| crystal | functional | remark | electron barrier [eV] |
|---|---|---|---|
| Tm(0001) (P63/mmc)/NaCl(100) (Fm-3m) | ML-r2SCAN+rVV10 with HSE06 band edges | this method failed a lab check; 4f levels left out | 0.93 |
| Pnnm CuSe2(010) on Fm-3m NaBr(100), fit 2 | ML-r2SCAN+rVV10 with HSE06 band edges | this method failed a lab check | 3.64 |
| Mg(0001) (P63/mmc)/NaYS2(10-14) (R-3m) | ML-r2SCAN+rVV10 with HSE06 band edges | this method failed a lab check | 0.54 |
| TaB2(10-12) (P6/mmm)/MoO3(100) (Pnma) | ML-r2SCAN+rVV10 with HSE06 band edges | this method failed a lab check | 0.20 |
| Fm-3m Au(110) on R-3 ZnGeO3(0001) | ML-r2SCAN+rVV10 with HSE06 band edges | this method failed a lab check | 1.62 |
| Cmcm V2B3(010) on I-42m Cu2HgSiTe4(001) | ML-r2SCAN+rVV10 with HSE06 band edges | this method failed a lab check | 0.28 |
| Im-3m Mo(100) on P42/mnm FeF2(110) | ML-r2SCAN+rVV10 with HSE06 band edges | this method failed a lab check | 2.24 |
| TbMg(100) (Pm-3m)/RuSe2(100) (Pa-3) | ML-r2SCAN+rVV10 with HSE06 band edges | this method failed a lab check; 4f levels left out | -0.13 |
| P63/mmc VP(10-10) on P42/mnm CoF2(110) | ML-r2SCAN+rVV10 with HSE06 band edges | this method failed a lab check | 2.48 |
| PrHg(110) (Pm-3m)/Si(111) (Fd-3m) | ML-r2SCAN+rVV10 with HSE06 band edges | this method failed a lab check; 4f levels left out | 0.44 |
| P-6m2 WN(0001) on Pnma PbCl2(100) | ML-r2SCAN+rVV10 with HSE06 band edges | this method failed a lab check | 1.67 |
| TaAs2(20-1) (C2/m)/MoO3(100) (Pnma) | ML-r2SCAN+rVV10 with HSE06 band edges | this method failed a lab check | 0.26 |
| TaB(111) (Cmcm)/Cs2HgO2(110) (I4/mmm), fit 3 | ML-r2SCAN+rVV10 with HSE06 band edges | this method failed a lab check | 0.68 |
| Nb3Te(100) (Pm-3n)/Si(110) (Fd-3m) | ML-r2SCAN+rVV10 with HSE06 band edges | this method failed a lab check | 0.57 |
| PtCoO2(01-12) (R-3m)/HgCdTe2(100) (P-4m2) [zincblende (110)] | ML-r2SCAN+rVV10 with HSE06 band edges | this method failed a lab check | -0.23 |
| WB2(0001) (P63/mmc)/AlGa3N4(010) (Cm) [wurtzite (11-20)] | ML-r2SCAN+rVV10 with HSE06 band edges | this method failed a lab check | 1.17 |
| Pm-3m LaMg(100) on C2/c Ta2O5(100) | ML-r2SCAN+rVV10 with HSE06 band edges | this method failed a lab check | 0.35 |
| As(0001) (R-3m)/AlInP2(100) (P-4m2) [zincblende (110)] | ML-r2SCAN+rVV10 with HSE06 band edges | this method failed a lab check | 0.96 |
| V6Si5(010) (Ibam)/Y2SiO5(11-1) (C2/c) | ML-r2SCAN+rVV10 with HSE06 band edges | this method failed a lab check | 2.09 |
| TiSi2(010) (Cmcm)/Ba5Nb4O15(0001) (P-3m1) | ML-r2SCAN+rVV10 with HSE06 band edges | this method failed a lab check | 0.32 |
| WSi2(001) (I4/mmm)/CaTe(100) (Fm-3m) | ML-r2SCAN+rVV10 with HSE06 band edges | this method failed a lab check | 0.93 |
| Cu(100) (Fm-3m)/PbTe(100) (Fm-3m) | ML-r2SCAN+rVV10 with HSE06 band edges | this method failed a lab check | -0.36 |
| NbSe2(0001) (P63/mmc)/Cu2ZnSiTe4(103) (I-42m) | ML-r2SCAN+rVV10 with HSE06 band edges | this method failed a lab check | 0.70 |
| Ta5B6(111) (Cmmm)/InGaP2(100) (P-4m2) [zincblende (110)] | ML-r2SCAN+rVV10 with HSE06 band edges | this method failed a lab check | 0.69 |
| AuSn4(110) (Ccce)/Sr2PdO3(101) (Immm) | ML-r2SCAN+rVV10 with HSE06 band edges | this method failed a lab check | 0.50 |
| HoTl(110) (Pm-3m)/BaTiO3(100) (P4mm) | ML-r2SCAN+rVV10 with HSE06 band edges | this method failed a lab check; 4f levels left out | 0.05 |
| ZrS(001) (P4/nmm)/Y2SiO5(20-1) (C2/c) | ML-r2SCAN+rVV10 with HSE06 band edges | this method failed a lab check | 1.88 |
| TiN(100) (Fm-3m)/BaSnO3(100) (Pm-3m), fit 3 | ML-r2SCAN+rVV10 with HSE06 band edges | this method failed a lab check | -0.82 |
| Na(100) (Im-3m)/Ba5Sb4(201) (Cmce) | ML-r2SCAN+rVV10 with HSE06 band edges | this method failed a lab check | 0.12 |
| Fm-3m NdS(100) on I4/mmm Sr2SiO4(001), fit 2 | ML-r2SCAN+rVV10 with HSE06 band edges | this method failed a lab check; 4f levels left out | 1.51 |
| NbGa3(001) (I4/mmm)/WS2(0001) (P63/mmc) | ML-r2SCAN+rVV10 with HSE06 band edges | this method failed a lab check | 0.53 |
| VB2(10-12) (P6/mmm)/Cu2MgSiS4(110) (Pmn21) | ML-r2SCAN+rVV10 with HSE06 band edges | this method failed a lab check | 1.65 |